Estimated by a model fitted to DFT

At the estimated HSE level, interstitial Cu next to interstitial K in alpha-Al2O3 (space group R-3c) shows a binding energy E_b for neutral pair from neutral constituents (energy released on pairing) of 2.57 eV.
According to surrogate HSE, a chromium interstitial defect next to oxygen-site sulfur in monoclinic HfO2 has a binding energy E_b for S_O× + Cr_i••• -> (S_O–Cr_i)••• (energy released on pairing) of 0.45 eV.
According to ML-predicted HSE, Ga on C's site next to Sb on Si's site in 4H-SiC (space group P63mc) has a binding energy E_b for Ga_C• + Sb_Si• -> (Ga_C–Sb_Si)•• (energy released on pairing) of -0.12 eV.
According to ML-HSE, F on N's site next to Ti on Ga's site in wurtzite GaN (space group P63mc) has a binding energy E_b for F_N•• + Ti_Ga× -> (F_N–Ti_Ga)•• (energy released on pairing) of 0.3 eV.